Ta<sub>2</sub>AgKSi<sub>4</sub>O<sub>14</sub> in Pc, No. 7 by ML-hybrid DFT (HSE06) → estimated E<sub>gap</sub> 5.28 eV
a-Si<sub>0.6</sub>Ti<sub>0.4</sub>O<sub>1.71</sub>N<sub>0.19</sub>/GaN interface by ML-r²SCAN with hybrid band edges (remark: a learned potential made the glass; this method failed a lab check) → conduction band offset (CBO, Si<sub>0.6</sub>Ti<sub>0.4</sub>O<sub>1.71</sub>N<sub>0.19</sub> relative to GaN) 1.73 eV
In0.375Al0.625Sb/In0.375Ga0.625As0.5Sb0.5 on GaSb(001) by ML-HSE06 + SOC (remark: this method failed a lab check) → valence band offset of In<sub>0.375</sub>Al<sub>0.625</sub>Sb with respect to In<sub>0.375</sub>Ga<sub>0.625</sub>As<sub>0.5</sub>Sb<sub>0.5</sub> 0.08 eV
Pr<sub>3</sub>NS<sub>3</sub> in Pnma, No. 62, (100) facet by ML-DFT (r2SCAN) → surface energy 0.51 J/m^2
Mg<sub>2</sub>In<sub>3</sub>PtBa<sub>3</sub> in P-62m, No. 189 by ML-DFT (r2SCAN) → plasma frequency ω<sub>p</sub> 2.99 eV
AuCuK<sub>2</sub>S<sub>4</sub> in Amm2, No. 38, neutral S vacancy (V<sub>S</sub>), S-rich limit by ML-DFT (r2SCAN) → formation enthalpy 0.49 eV
ZrTa2Ti18N18 in P63mc by ML-DFT (r2SCAN) → intrinsic resistivity at 300 K 58 micro-ohm cm
PdZn on a GaSb(110) substrate by ML-r²SCAN with HSE06 band edges (remark: this method failed a lab check) → E<sub>c</sub> − E<sub>F</sub> at the interface 0.32 eV
LiBr in Fm-3m, No. 225 by ML-r²SCAN+rVV10 (remark: without LO-TO splitting) → highest optical phonon frequency at Γ 184 1/cm
Rh(111) bonded to W<sub>2</sub>C(111) by ML-r²SCAN+rVV10 (remark: this method failed a lab check) → interfacial work of separation 4.43 J/m^2
BaMgPt2O6 in P-31m, (0001) surface, from the bulk band edges by ML-DFT (r2SCAN) → valence band maximum below the vacuum level 2.63 eV
TaMnTe<sub>2</sub> in Cmce, No. 64 by ML-r²SCAN+rVV10 → bulk modulus B 34.5 GPa
Al2Bi2Te5 in C2/m, (001) surface by ML-rev-vdW-DF2 → surface energy 0.12 J/m^2
YScO3 in P63cm, Mn on Sc's site by ML-hybrid DFT (HSE06) (remark: further charges may be stable) → charge-state transition level (+/0) referenced to the VBM 1.12 eV
SnCs<sub>4</sub>O<sub>4</sub> in P2<sub>1</sub>/c, No. 14 by ML-DFT (r2SCAN) → r2SCAN electronic dielectric constant 3.15
C<sub>9</sub>H<sub>5</sub>P<sub>3</sub> in P2<sub>1</sub>/c, No. 14 by ML-r²SCAN+rVV10 → hole eff. mass 4.1 mₑ